Surrogate-model predictions

Compound	Space group	Case	Functional	Remark	Result
monoclinic HfO₂	P2₁/c	nearest-neighbor W_Hf–W_Hf pair	ML-HSE	-	pairing energy (energy cost of separating the pair) for W_Hf× + W_Hf• ⇌ (W_Hf-W_Hf)• 0.27 eV
cubic ZnTe	F-43m	nearest-neighbor Crᵢ–Vac_Te pair	ML-HSE	-	pairing energy (energy cost of separating the pair) for Vac_Te× + Crᵢ× ⇌ (Vac_Te-Crᵢ)× 0.8 eV
monoclinic ZrO₂	-	nearest-neighbor Te_O–Si_Zr pair	ML-estimated HSE	-	pairing energy (energy cost of separating the pair) for Si_Zr× + Te_O•• ⇌ (Si_Zr-Te_O)•• 2.15 eV
cubic Cu₂O	Pn-3m	Ta interstitial migration, cuprite, q = +5	surrogate r²SCAN	-	migration barrier 1.29 eV
β-Si₃N₄	P6₃/m	nearest-neighbor Vac_N–Ta_Si pair	estimated HSE	-	pairing energy (energy cost of separating the pair) for Ta_Si• + Vac_N′ ⇌ (Ta_Si-Vac_N)× 3.13 eV
trigonal La₂O₃	P-3m1	Ag interstitial migration, hexagonal, q = +2	estimated r²SCAN	-	migration barrier 0.81 eV
monoclinic HfZrO₄	Pc	nearest-neighbor Coᵢ–Ti_Hf pair, an ordered alloy	surrogate HSE	shallow levels aren't counted	acceptor ionization energy (0/-1) 4.32 eV
2H-WS2	P63/mmc	interstitial Li next to interstitial O	surrogate HSE	-	pairing energy (energy cost of separating the pair) for Liᵢ• + Oᵢ× ⇌ (Liᵢ-Oᵢ)• 0.34 eV
diamond cubic Si	Fd-3m	pair made of a vanadium interstitial defect and a substitutional Ag dopant	ML-estimated HSE	-	pairing energy (energy cost of separating the pair) for Ag_Si× + vanadiumᵢ•• ⇌ (Ag_Si-vanadiumᵢ)•• 1.06 eV
tetragonal SrTiO3	I4/mcm	Si on Ti's site next to interstitial Mn	ML-predicted HSE	shallow levels aren't counted	charge-state transition level (+1/0) referenced to the VBM 2.79 eV
α-Al₂O₃	-	nearest-neighbor Zr_Al–Ba_Al pair	ML-HSE	shallow levels aren't counted	charge-state transition level (-1/-2) referenced to the VBM 7.62 eV
cubic InP	F-43m	W interstitial migration, zinc-blende, q = +2	estimated r²SCAN	-	migration barrier 1.26 eV
cubic ZnS	F-43m	Hf interstitial migration, zinc-blende, q = +2	ML-r²SCAN	-	migration barrier 1.3 eV
rutile GeO2	P42/mnm	interstitial H next to interstitial N	ML-estimated HSE	-	pairing energy (energy cost of separating the pair) for Hᵢ• + Nᵢ× ⇌ (Hᵢ-Nᵢ)• 0.75 eV
B3 AlAs	-	nearest-neighbor Oᵢ–Vac_As pair	estimated HSE	shallow levels aren't counted	acceptor ionization energy (0/-1) 1.36 eV
2H-WSe₂	-	nearest-neighbor Ta_W–F_Se pair	estimated HSE	-	pairing energy (energy cost of separating the pair) for neutral pair from neutral constituents 1.78 eV
alpha-SnO	P4/nmm	nearest-neighbor Vac_O–Zr_Sn pair	surrogate HSE	-	pairing energy (energy cost of separating the pair) for neutral pair from neutral constituents -0.11 eV
cubic MgO	Fm-3m	nearest-neighbor Sr_Mg–Ga_Mg pair	ML-estimated HSE	-	pairing energy (energy cost of separating the pair) for Ga_Mg• + Sr_Mg× ⇌ (Ga_Mg-Sr_Mg)• 0.11 eV
4H-SiC	P63mc	In on C's site next to N on C's site	estimated HSE	shallow levels aren't counted	charge-state transition level (+2/+1) referenced to the VBM 0.58 eV
cubic ZnSe	F-43m	vacancy-assisted diffusion of substitutional Te on Se sites, zinc-blende, q = 0	surrogate HSE	-	migration barrier 2.46 eV
TaC	Fm-3m	Bi migration by the vacancy mechanism, rock-salt, on Ta's site, paired with a vacancy of Ta	ML-predicted r²SCAN	-	migration barrier 5.23 eV
cubic Sc₂O₃	Ia-3	vacancy-assisted diffusion of substitutional Sr on Sc sites, bixbyite, q = -4	ML-predicted r²SCAN	-	migration barrier 2.66 eV
wurtzite AlN	P63mc	Mn on Al's site next to interstitial Ni	ML-estimated HSE	shallow levels aren't counted	charge-state transition level (+2/+1) under the CBM 4.73 eV
cubic GaSb	F-43m	Se interstitial migration, zinc-blende, q = +2	estimated r²SCAN	-	migration barrier 1.14 eV